Surrogate-model predictions:

| Compound | Space group | Functional | Site magnetic moment (max.) [μB] |
|---|---|---|---|
| GaNi$_{3}$Ti$_{2}$ | P6$_{3}$/mmc, No. 194 | ML-r²SCAN+rVV10 | 0.63 |
| NbCuO$_{4}$ | P2/c, No. 13 | ML-r2SCAN | 0.90 |
| Ru$_{2}$TeO$_{6}$ | P4$_{2}$/mnm, No. 136 | ML-r2SCAN | 0.74 |
| Fe$_{2}$Pb$_{3}$O$_{6}$ | P2$_{1}$/c, No. 14 | ML-r²SCAN+U | 3.73 |